Surrogate-model predictions

When the nearest-neighbour configuration of the In_Hf substitutional defect and B on the Hf sublattice in monoclinic HfO2 is calculated with ML-estimated HSE06, the stabilization energy of the pair in B_Hf(+1) + In_Hf(0) → B_Hf–In_Hf(+1) is 1.32 eV.